Estimated by a model fitted to DFT

With estimated HSE06, we obtain for a complex of C substituting for O and a K atom at an interstitial site in HfO2 in Pca21 a binding energy (positive if they attract) (C_O(+2) + K_i(+1) → C_O–K_i(+3)) of 0.1 eV.

Calculations on the Co_i-Co_i complex in silicon with ML-HSE06 yield a binding energy of the complex formed via Co_i(0) + Co_i(0) → Co_i–Co_i(0) of 0.52 eV.

Calculations on C occupying one Al site adjacent to a single As atom replacing Al in corundum (Al2O3) with estimated HSE06 yield a binding energy evaluated at mid-gap of 1.54 eV.

With estimated HSE06, we obtain for Be on Ga's site next to Si on Zn's site in crystalline InGaZnO4, with Ga and Zn ordered in rows a pair binding energy at total charge +2 of 0.17 eV.

Calculations on Ti substituting for Ga next to a H atom at an interstitial site in zinc-blende GaAs with ML-estimated HSE06 yield a binding energy of the pair in charge state +1 of 0.27 eV.

With estimated HSE06, we obtain for the Y_Al-Ni_i pair in wurtzite AlN a binding energy evaluated at mid-gap of 0.28 eV.

With estimated HSE06, we obtain for Hf on Be's site next to interstitial Cl in wurtzite BeO in P63mc a defect-pair binding energy for Hf_Be(+2) + Cl_i(-1) → Hf_Be–Cl_i(+1) of 2.96 eV.

Calculations on a complex of interstitial Mn and interstitial Ni in diamond with estimated HSE06 yield a complex binding energy for total charge +2 of 0.7 eV.